Properties predicted by machine learning for materials that may not exist (not simulated directly).

compound, symmetry, theory, "ωp,max [eV]"
Ga2Ru2La5, Cmce, ML-r²SCAN, 2.4
ScLaN2, R-3m, ML-r²SCAN, 0.8
AcBaGe4, Immm, ML-r²SCAN, 5.0
W14TaZr, P4/mmm, ML-r²SCAN, 6.1
Fe3Ir, Cmmm, ML-r²SCAN, 5.7
Co3Er2Si5, C2/c, ML-r²SCAN, 2.6
AlInAu2Ca, I-4m2, ML-r²SCAN, 6.7
AuV2Nb3, P4/mmm, ML-r²SCAN, 4.4
CoMg2LaCa, P-6m2, ML-r²SCAN, 2.5
AuCaAs, P-6m2, ML-r²SCAN, 2.5
Ba2AlIn4Si2Au8, C2, ML-r²SCAN, 4.2
Pt2CuScCa, I-4m2, ML-r²SCAN, 4.2
Ga3NiLa3, C2/m, ML-r²SCAN, 2.5
Au2Sr2P, C2/m, ML-r2SCAN+rVV10, 3.2
Au4MgCa3, P4/mmm, ML-r²SCAN, 6.3
RuCo2Mn2, C2/m, ML-r²SCAN, 3.4